Machine-learning estimates, not calculations

Within ML-estimated r²SCAN+rVV10, Cu3Au (111)/α-cristobalite-type SiO2 (001) (remark: this method failed a lab check: a work of adhesion's change between two substrates) is found to have a separation work of 1.54 J/m^2.

Within ML-estimated r²SCAN+rVV10, Fm-3m HoTe(100) on P63mc CdSe(10-10) (remark: this method failed a lab check: work of separation) is found to have an ideal work of separation (W_sep) of 0.71 J/m^2.

Within ML-estimated r²SCAN+rVV10, LaGa2 (10-12)/Os (0001) is found to have an ideal work of separation (W_sep) of 3.25 J/m^2.

Within ML-estimated r²SCAN+rVV10, Zn (0001)/Mg-terminated MgB2 (0001) (remark: this method has passed no lab check, and failed one on pairs that react) is found to have a separation work of 1.78 J/m^2.

Co2Si (100)/Ni3C (11-23) was studied in ML-estimated r²SCAN+rVV10, where its ideal work of separation (W_sep) equals 4.3 J/m^2.

YbSi2 (11-21)/ZrC (100) was studied in ML-estimated r²SCAN+rVV10, where its ideal work of separation (W_sep) equals 2.3 J/m^2.

Within ML-estimated r²SCAN+rVV10, Pb (111)/CaS (100) (remark: this method failed a lab check: work of separation) is found to have an ideal work of separation (W_sep) of 0.44 J/m^2.

Within ML-estimated r²SCAN+rVV10, NbRh3 (110)/K3Bi (0001) (remark: this method failed a lab check: work of separation) is found to have an ideal work of separation (W_sep) of 1.61 J/m^2.